| Crystal | Space group | Case | Method | Remark | Result |
|---|---|---|---|---|---|
| R-3m Bi(01-12) on Pnma InSbS3(001) | - | - | ML-r²SCAN+rVV10 with HSE06 band edges | this method failed a lab check | electron Schottky barrier 0.2 eV |
| aluminum oxyhydroxide(101) surface | I4/m, tetragonal | from the bulk band edges | ML-DFT (r2SCAN) | - | ionisation energy 7.4 eV |